The numbers that follow are not calculations or measurements: all are machine-learned estimates of what the specified method would give. Some random noise has been added.

System: an interstitial O atom at the interface that Ge(110) forms with TaAl3 (remark: an idealized interface); functional: ML-predicted r2SCAN; best-site segregation energy: about -3.85 eV.
Going by ML-predicted r2SCAN, the interfacial segregation energy (energy at the preferred interface site, taking the semiconductor interior as zero) for an interface between CoSi2 (fluorite type) and Si(110) containing Au at an interstitial site (remark: an idealized interface) should be about -1.8 eV.
Result for Mg occupying one Ge site at the interface that Ge(110) forms with Pt (remark: an idealized interface), ML-predicted r2SCAN level, dopant segregation energy: about -2.11 eV.
For the minimum segregation energy (interface minus semiconductor interior, at the most favourable site) of an interface between HfGe and Si(111) containing the S-on-Si substitution (remark: an idealized interface), ML-predicted r2SCAN yields -2.4 eV.
ML-predicted r2SCAN interfacial segregation energy for the H_i defect at the interface that Si(001) forms with Mo3Ga (remark: an idealized interface): -1.4 eV.
The ML-predicted r2SCAN dopant segregation energy (positive if the dopant prefers the semiconductor interior to every interface site) for Cu (fcc) on Si(001) with the Sc interstitial at the interface (remark: an idealized interface) is -2.35 eV.
The table lists the ML-predicted r2SCAN segregation energy per dopant atom for an interstitial Pt atom at the junction of Zn and Si(110) (remark: an idealized interface) as -2.0 eV.
We consider a substitutional Sb atom at the junction of Y and Si(110) (remark: an idealized interface), for which the ML-predicted r2SCAN best-site segregation energy (interface minus semiconductor interior) is -1.30 eV.
[ML-predicted r2SCAN] The interfacial dopant segregation energy for Ti at an interstitial site at the Ge(110) face beneath a layer of NiSi (MnP type) (remark: an idealized interface) is -2.3 eV.
Applied to a single Ta interstitial at the buried interface of amorphous Y2Zr2O7-covered Si3Ge(001) (remark: an idealized interface; a learned potential made the glass), ML-predicted r2SCAN gives the segregation energy (energy change on moving the dopant from inside the semiconductor to its most stable interface site) as about 0.2 eV.
Entry for the B_Si substitutional defect at the buried interface of Yb3Ge5 (AlB2 type with ordered vacancies)-covered Si(111) (remark: an idealized interface): ML-predicted r2SCAN interfacial segregation energy = -0.5 eV.
The best-site segregation energy (interface minus semiconductor interior) obtained with ML-predicted r2SCAN for the Ti interstitial located at the SiGe(110)/Mn5Ge3 boundary (remark: an idealized interface) is about -2.0 eV.
The energy of segregation (dopant at the optimal interface site minus dopant in the semiconductor) for the Ir (fcc)/Si(001) heterointerface hosting the S_i defect (remark: an idealized interface), according to ML-predicted r2SCAN, is -2.6 eV.
